# Values estimated by a neural network for materials that may not exist

formula	symmetry	system	functional	surface formation energy [J m-2]
rhombohedral Li2Ca2O3Zn12(01-12) slab	R-3m, No. 166	-	ML-r2SCAN	0.93
RaGaO3	P63/mmc	(10-10) surface	ML-r2SCAN	0.55
AlSI	Pnma	(010) surface	ML-r2SCAN	0.04
monoclinic VSbSe(021) slab	C2/m, No. 12	-	ML-r2SCAN+rVV10	0.42
tetragonal Co9Ge4B2(001) slab	I-42m, No. 121	-	ML-RPBE	1.32
Ti2V	I41/amd	(110) surface	ML-r2SCAN+rVV10	2.23
monoclinic Ti4ScN5(131) slab	C2/m, No. 12	-	ML-r2SCAN	1.47
monoclinic Ir3NiLa6(10-1) slab	P21/m, No. 11	-	ML-r2SCAN	0.69
MoO3	Pm-3m	(211) surface	ML-r2SCAN	0.44
hexagonal FeLa3SiS7(10-10) slab	P63, No. 173	-	ML-r2SCAN	0.64
monoclinic TiRaO3(110) slab	P21/m, No. 11	-	ML-r2SCAN+rVV10	0.75
Ti3NbAl2	P-3m1	(10-13) surface	ML-PBEsol	2.32
tetragonal AgHf2(112) slab	I4/mmm, No. 139	-	ML-r2SCAN	1.97
monoclinic arsenious oxide(012) slab	P21/m, No. 11	-	ML-r2SCAN+rVV10	0.15
NiMn2TiO6	R-3	(10-10) surface	ML-r2SCAN+U+rVV10	1.47
tetragonal HgAg2SiS4(101) slab	I-42m, No. 121	-	ML-r2SCAN	0.30